ML-r²SCAN predicts that Nb3Cu (P4/nmm, tetragonal) has a formation energy of 0.0 eV/atom.
ML-r²SCAN predicts that Ca2LaSn4Ir2 (C2/c, monoclinic) has a formation energy of -0.7 eV/atom.
ML-r²SCAN gives Fe3Co4Si (P4/mbm, tetragonal) a formation energy of -0.3 eV/atom.
ML-r²SCAN predicts that La3Zn4In7 (C2/m, monoclinic) has a formation energy of -0.5 eV/atom.
ML-r²SCAN predicts that Mg2Hf5N8 (C2/m) has a formation energy of -1.7 eV/atom.
ML-r2SCAN+rVV10 predicts that Na2LuC6H3 (P-3c1) has a formation energy of -0.3 eV/atom.
ML-r2SCAN+rVV10 gives C4H8Br2MoN2O4 (C2/c, monoclinic) a formation energy of -0.7 eV/atom.
ML-r²SCAN gives Tm5Au3 (Cmc21) a formation energy of -0.8 eV/atom.